KIrTe2 (potassium iridium telluride) in R-3m by ML-HSE06 → predicted bandgap 1.41 eV
MgPdSe2 (magnesium palladium selenide) in P4/mmm by ML-HSE06 → predicted bandgap 0.00 eV
Cd5(SeH)Se4Cl in Pmn21 by ML-HSE06 → predicted bandgap 1.87 eV
Li6Be3Si6Hg3Sb14 in I-4 by an ML model of an optimally tuned hybrid with spin-orbit coupling → predicted bandgap 0.90 eV
Cs3USn2Se6 (cesium uranium tin selenide) in C2/m by ML-HSE06 → predicted bandgap 1.36 eV
Li2MgGeF8 in P-1 by ML-HSE06 → predicted bandgap 8.30 eV
Ba3YHf2O9 in P-3m1 by ML-HSE06 → predicted bandgap 0.00 eV
Sn2Sb2Te4S in P-3m1 by ML-HSE06 → predicted bandgap 0.35 eV
KNiNpS3 in C2/m by ML-HSE06 → predicted bandgap 1.03 eV
Zn(BrO4)2·6H2O in P-3 by ML-HSE06 → predicted bandgap 5.47 eV
Sn3Po4S11 in P-3 by ML-HSE06 → predicted bandgap 0.58 eV
CuZnF5 (copper zinc fluoride) in C2/c by ML-HSE06 → predicted bandgap 2.91 eV